| crystal | method | remark | electron Schottky barrier [eV] |
|---|---|---|---|
| LaPb3 on AlGaN2(000-1) | ML-r2SCAN with HSE06 band edges | this method failed a lab check | 2.38 |
| YIr2 on 4H-SiC(0001) | ML-r2SCAN with HSE06 band edges | this method failed a lab check | 1.47 |
| Ru$_2$Si contact to SiGe(110) | ML-r2SCAN with HSE06 band edges | this method failed a lab check | 0.73 |
| ScZn contact to AlP(001) | ML-r2SCAN with HSE06 band edges | this method failed a lab check | 0.29 |